Estimated by a model fitted to DFT

Within ML-r2SCAN+rVV10, Fm-3m YSb(100) on I-42d AgGaSe2(101) (remark: this method failed a lab check: work of separation) is found to have a work of separation of 0.6 J/m². Within ML-r2SCAN+rVV10, RbAu (110) with a CoAl (111) overlayer (remark: this method failed a lab check: work of separation) is found to have a work of separation of 1.7 J/m². Within ML-r2SCAN+rVV10, KCl (110) with a NiB (010) overlayer (remark: this method failed a lab check: work of separation) is found to have a work of separation of 0.4 J/m². InGaO₃ (0001) with an AlInN₂ (100) [wurtzite (11-20)] overlayer was studied in ML-r2SCAN+rVV10, where its work of separation equals 3 J/m². Fm-3m Ag(110) on I-42d CuInSe2(103) was studied in ML-r2SCAN+rVV10 (remark: this method failed a lab check: work of separation), where its work of separation equals 1.2 J/m². Within ML-r2SCAN+rVV10, P-6m2 TaN(10-11) on P42/mnm MnF2(100) (remark: this method failed a lab check: work of separation) is found to have a work of separation of 2.3 J/m². Within ML-r2SCAN+rVV10, AlInP₂ (001) [zincblende (100)] with a LaSF (001) overlayer is found to have a work of separation of 0.9 J/m². SnSe (010) [Cmcm] with a ScNi₂ (100) overlayer was studied in ML-r2SCAN+rVV10 (remark: this method failed a lab check: work of separation), where its work of separation equals 1.9 J/m².